orthorhombic V12NiSn3 in Pmmm; ML-r²SCAN; formation energy: -0.10 eV per atom